MgTi2CdN4 [No. 1], (010) surface
functional: ML-DFT-r2SCAN
E_vac − E_VBM: 4.4 eV

CaNdCuTe3 [No. 63], (130) surface
functional: ML-DFT-r2SCAN
remark: 4f levels left out
E_vac − E_VBM: 4.5 eV

Rb2ZnSn [No. 63], (100) surface
functional: ML-DFT-r2SCAN
E_vac − E_VBM: 1.6 eV

PtHf2S5 [P-1], (1-11) surface
functional: ML-r2SCAN+rVV10
E_vac − E_VBM: 5.8 eV

TlUWO6 [No. 74], (121) surface
functional: ML-r2SCAN+U+rVV10
E_vac − E_VBM: 5.4 eV

Mg4Te3Se [No. 115], (113) surface
functional: ML-r2SCAN+rVV10
E_vac − E_VBM: 6.1 eV

Hf2Cu2SnO7 [No. 35], (010) surface
functional: ML-DFT-r2SCAN
E_vac − E_VBM: 5.4 eV

NaLaHf2O6 [No. 31], (110) surface
functional: ML-DFT-r2SCAN
E_vac − E_VBM: 5.7 eV